Approximate values: calculated results with some random noise added.

Next is the junction between InAlAs (In content 62.5%) and InAsP (P content 75%), (001) orientation, at the in-plane lattice constant of InP, where approximate HSE06 + spin-orbit coupling puts the hole barrier from the first layer into the second at about 0.16 eV.
The hole barrier from the first layer into the second obtained with approximate HSE06 + spin-orbit coupling for the junction between ZnSSe (Se content 75%) and Zn0.875Cd0.125S0.0625Se0.9375, (110) orientation, at the in-plane lattice constant of GaAs is -0.16 eV.
In the approximate dielectric-dependent hybrid + spin-orbit coupling description of the junction between PbTi0.25Ge0.75O3 and La0.5Y0.5GaO3, (001) orientation, at the in-plane lattice constant of SrTiO3, the hole barrier from the first layer into the second is 1.5 eV.
This section concerns the junction between InAlAs (In content 6.25%) and AlGaAs (Al content 62.5%), (001) orientation, at the in-plane lattice constant of GaAs, whose hole barrier from the first layer into the second in approximate HSE06 + spin-orbit coupling is about 0.1 eV.
For the junction between AlAsP (P content 56.25%) and AlAsP (P content 31.25%), (001) orientation, at the in-plane lattice constant of GaAs, approximate HSE06 + spin-orbit coupling gives the hole barrier from the first layer into the second as 0.0 eV.
According to approximate dielectric-dependent hybrid + spin-orbit coupling, the hole barrier from the first layer into the second for the junction between β-(Al0.25Ga0.75)2O3 and β-AlIn0.5Ga0.5O3, (010) orientation, at the in-plane lattice constant of β-Al0.5Ga1.5O3 (remark: this method failed a lab check: barrier for holes) equals about -0.03 eV.
For reference, the approximate HSE06 + spin-orbit coupling hole barrier from the first layer into the second for the junction between GaP and In0.1875Al0.8125As0.625P0.375, (001) orientation, at the in-plane lattice constant of GaP0.8125Sb0.1875 is -0.08 eV.
In the approximate dielectric-dependent hybrid + spin-orbit coupling description of the junction between Y0.5Bi0.5GaO3 and KNb0.75Sb0.25O3, (001) orientation, at the in-plane lattice constant of PbTiO3, the hole barrier from the first layer into the second is about 0.93 eV.
We consider the junction between InAsSb (Sb content 31.25%) and In0.375Ga0.625As0.0625Sb0.9375, (001) orientation, at the in-plane lattice constant of InAs0.6875Sb0.3125 (remark: a layer has next to no gap), for which the approximate HSE06 + spin-orbit coupling hole barrier from the first layer into the second is -0.16 eV.
Estimated hole barrier from the first layer into the second for GaSb/In0.125Al0.125Ga0.75As0.5Sb0.5 on InP0.875Sb0.125(001) (approximate HSE06 + spin-orbit coupling): about 0.33 eV.
In approximate HSE06 + spin-orbit coupling, the hole barrier from the first layer into the second associated with the junction between InGaP (In content 81.25%) and InP, (110) orientation, at the in-plane lattice constant of InP is -0.18 eV.
Entry for the junction between LaSc0.25In0.75O3 and SrHf0.75Sn0.25O3, (001) orientation, at the in-plane lattice constant of SrHf0.75Sn0.25O3: approximate dielectric-dependent hybrid + spin-orbit coupling hole barrier from the first layer into the second = 0.88 eV.
Our approximate HSE06 + spin-orbit coupling estimate of the hole barrier from the first layer into the second for the junction between AlAsP (P content 25%) and Al0.1875Ga0.8125As0.6875P0.3125, (001) orientation, at the in-plane lattice constant of GaAs is -0.65 eV.
Within the approximate dielectric-dependent hybrid + spin-orbit coupling approximation, the hole barrier from the first layer into the second for the junction between BiIn0.25Y0.75O3 and Sr0.5Pb0.5ZrO3, (001) orientation, at the in-plane lattice constant of Sr0.5Pb0.5ZrO3 takes the value 0.07 eV.
Checked the approximate HSE06 + spin-orbit coupling hole barrier from the first layer into the second for GaAs/In0.0625Al0.25Ga0.6875As on GaAs(001) and got -0.03 eV.
